monoclinic Cs₄Zr₂Bi₂WO₁₂ (P2₁/m), Cs–Bi exchange defect, charge: 0; ML-r2SCAN meta-GGA; energy required to interchange two atoms on nearby lattice sites: 1.4 eV